According to ML-r²SCAN, Ag6BiSb3Pd2 in Immm has a predicted Eg of 0.00 eV.

At the ML-HSE06 level, Na5Tl3Cl8 in R-3m shows a predicted Eg of 3.99 eV.

At the ML-r²SCAN+rVV10 with HSE06 band edges level, P4/nmm LaCuOS(102) on I-42d CuGaS2(110) shows a valence band offset Ev(film) − Ev(substrate) of 0.14 eV.

According to ML-r²SCAN, Ga8Pb2Ba in P-3m1 has a ΔHf of -0.07 eV atom⁻¹.

According to ML-r²SCAN, the (001) Sr₄Pd surface in I4/mmm, no. 139 has a *H₂O adsorption energy ΔE from r2SCAN of -0.79 eV.

At the ML-r²SCAN+rVV10 level, SnS monolayer supported on graphite shows an unrelaxed work of adhesion of 0.31 J/m^2.

According to ML-r²SCAN, the (11-26) SrGa₂As₂ surface in R-3m, no. 166 has an E_vac − EF of 3.23 eV.

According to ML-r²SCAN, Sr₆ThAlInO₁₁ in P3, no. 143 has an elastic shear modulus of 48.2 GPa.

At the ML-r²SCAN+rVV10 with HSE06 band edges level, Fd-3m MgAl2O4(110) on I-42d CuBS2(110) shows a valence band offset Ev(film) − Ev(substrate) of -2.93 eV.

At the ML-r²SCAN level, SrTi₂O₅ in Pmmn, no. 59 (at 300 K) shows a monoisotopic lattice thermal conductivity of 5.3 W/m-K.

At the ML-r²SCAN level, amorphous silicon titanium oxynitride (Si₀.₆₄Ti₀.₃₆O₁.₄₅₅N₀.₃₆₄) (remark: a learned potential made the glass) shows a dielectric constant κ (static) of 9.1.

At the ML-r²SCAN+rVV10 level, amorphous Sb₀.₅S₀.₂Se₀.₁₆As₀.₁₄ (remark: a learned potential made the glass) shows a Young's modulus of 25.3 GPa.